These calculated values have been blurred a little, so none is exact.

In this work, the migration barrier (in all three dimensions) for Ca migration by the interstitial mechanism in ZnS (F-43m, zinc-blende, charge +2) at the approximate r2SCAN level is 0.59 eV.
Density functional theory with approximate r2SCAN puts the energy relative to the main interface site (in place of Ge, in the second atomic layer of Si0.5Ge0.5) for In substituting for Ge or Si at the Si0.5Ge0.5/Si(111) heterointerface (sheet concentration of 1.95×10¹⁴ atoms/cm²) (remark: the alloy is an ordered stand-in) at about 0.0 eV.
Checked the approximate r²SCAN (VASP, relaxed, force limit: 0.01, spin orbit: False) segregation energy from the bulk for the tin impurity replacing the silicon atom at site 2 (surrounded by 4 Si) in atomic layer 4 of sample 3 of an amorphous Ti0.33(Si,Ge)0.67 contact to Si0.5Ge0.5 and got about 0.16 eV.
[approximate HSE06] The binding energy (positive if they attract) (As_Ge(+1) + Sb_Ge(+1) → As_Ge–Sb_Ge(+2)) for the Sb_Ge–As_Ge complex in tetragonal GeO2 is about 0.05 eV.
At the approximate dielectric-dependent hybrid+SOC level, the electron barrier from the first layer into the second for the β-AlGa0.75In0.25O3–β-Ga1.25Al0.75O3 heterointerface grown on β-Ga2O3(001) is 0.3 eV.
Note on a largely disordered Ca3Nb/Al2O3 stack, with 4.5 O/nm² at the interface (remark: a learned potential made the glass): unrelaxed work of separation with approximate r2SCAN is 3.8 J/m².
Based on approximate HSE06, the metastable transition level above valence band (0/-1) for As on Ge's site in rutile GeO2 (P42/mnm) is estimated at 3.3 eV.
If you need the shift of the band offsets (In0.5Al0.5P less In0.5Ga0.5P) for Sb_P at the In0.5Al0.5P/In0.5Ga0.5P(001) interface (sheet concentration of 1.55×10¹⁴ atoms/cm²), approximate HSE06 gives about 0.00 eV.
For a system consisting of Zn on Ga's site next to interstitial H in CuAu-I ordered InGaAs2 (P-4m2, an ordered alloy), the approximate HSE06 binding energy (positive if they attract) (between neutral defects) is 1.23 eV.
For the binding energy (positive if they attract) (Fermi level at mid-gap) for the Zr_Y–Ge_Y complex in cubic Y2O3 (#206), the approximate HSE06 value is 0.25 eV.
[approximate r2SCAN] The upper bound on the migration barrier (in all three dimensions) for the Ca–vacancy pair moving on the Zn sublattice in wurtzite ZnO (doubly negative) is 1.44 eV.
The approximate r2SCAN functional places the unrelaxed work of separation for crystalline Ta3TiN4 on amorphous Al2O3 with 2 O/nm² between them (remark: a learned potential made the glass) at 1.4 J/m².
Density functional theory with approximate r²SCAN with hybrid band edges puts the electron barrier for Zn0.6Si0.4O1.4 deposited on 4H-SiC (remark: a learned potential made the glass; this method failed a lab check: barrier for electrons) at about -0.1 eV.
What does approximate r2SCAN give for the migration barrier (in all three dimensions) of interstitial C (C_i) diffusion in rhombohedral TaLiO3 (net charge +4) (remark: In r2SCAN a form with the displaced host atom further from the guest, or the host further rearranged, lies up to 0.2 eV below the lowest compact form)? about 1.85 eV.
Evaluating the transition level below conduction band (0/-1) for the Ge_Zr–Ga_Zr complex in m-ZrO2 with approximate HSE06 gives 4.20 eV.
The predicted electron barrier from the lower sheet into the upper for MoTeSe/ZrS2 bilayer, using approximate r²SCAN+rVV10 with HSE06 band edges, is about 0.74 eV.
In this work, the unrelaxed work of separation for the PtTe2/GeSe monolayer contact at the approximate r²SCAN+rVV10 level is about 0.74 J/m².
If approximate r2SCAN is used for C in place of Ge or Si at the interface of Ge on Si0.25Ge0.75(001) (1.59×10¹⁴ per cm²) (remark: the alloy is an ordered stand-in), the resulting energy relative to the main interface site (in place of Si, in the second atomic layer of Si0.25Ge0.75) is 0.0 eV.
